This document contains no calculations or measurements, only machine-learned estimates of what each named method would give. Some random noise has been added.

For an interstitial Co atom bound to a vacancy decorated with three C on adjacent substitutional sites in Ge (Fd-3m), the neutral-interstitial binding energy expected from ML-HSE06 is 2.6 eV.
The value we adopt for the ML-HSE06 trap binding energy (last interstitial only, all species neutral, positive if trapped) of the defect in Si made by adding interstitial vanadium to a vacant site bordered by three Se in substitutional positions is about 1.2 eV.
The short answer is that the ML-HSE06 interstitial trapping energy (energy before capture minus energy after, neutral charge states throughout) for the Al_i defect attached to a vacant site bordered by four Te in substitutional positions in Ge is 1.73 eV.
For a substitutional Ag atom and substitutional La on the Ge site side by side in Ge (Fd-3m) (remark: all defects neutral), the pair binding energy expected from ML-HSE06 is 1.3 eV.
Density functional theory with ML-HSE06 puts the overall cluster binding energy (all species neutral, positive when more stable than the fully separated parts) for the TeIn2V complex in Ge (Fd-3m) at about 4.2 eV.
What does ML-HSE06 give for the neutral complex binding energy of the nearest-neighbour pair of the Sr-on-Si substitution and the S interstitial in SiGe, ordered as zinc blende (the real alloy is random)? about 1.8 eV.
For Ge (Fd-3m) with an extra Na atom between lattice sites sitting right next to Na at an interstitial site, the ML-HSE06 binding energy (neutral pair relative to its separate neutral parts, positive if bound) is 0.8 eV.
